Estimated by a model fitted to DFT

crystal, space group, system, method, remark, transition level below conduction band (+1/-1) [eV]
diamond cubic Si, Fd-3m, Ti on Si's site next to interstitial F, ML-predicted HSE06, shallow levels aren't counted, 0.32